Machine-learning estimates, not calculations

ML-estimated r2SCAN+rVV10 run on Zn(0001)/ZrN(110) stack (remark: this method has passed no lab check, and failed one on pairs that react) finished: W_sep = 2.23 J/m^2
ML-estimated r2SCAN+rVV10 run on CdSnAs₂(100) covered by LiGa(100) (remark: this method failed a lab check: work of separation) finished: W_sep = 1.38 J/m^2
ML-estimated r2SCAN+rVV10 run on tetragonal HfO₂(001) covered by LaS(100) (remark: this method failed a lab check: work of separation) finished: W_sep = 1.13 J/m^2
ML-estimated r2SCAN+rVV10 run on TlF(001) covered by HoTl(111) (remark: this method failed a lab check: work of separation) finished: W_sep = 1.72 J/m^2
ML-estimated r2SCAN+rVV10 run on Bi₂OS₂(001) covered by LaRu₂(110) (remark: this method failed a lab check: work of separation) finished: W_sep = 2.25 J/m^2
ML-estimated r2SCAN+rVV10 run on Cmcm NbB(010) on P63mc CdSe(10-10) (remark: this method failed a lab check: work of separation) finished: W_sep = 2.02 J/m^2
ML-estimated r2SCAN+rVV10 run on DyNiSb(110) covered by ZnSe(110) finished: W_sep = 1.03 J/m^2
ML-estimated r2SCAN+rVV10 run on RbHoSe₂(10-14) covered by Al(100) (remark: this method failed a lab check: work of separation) finished: W_sep = 0.56 J/m^2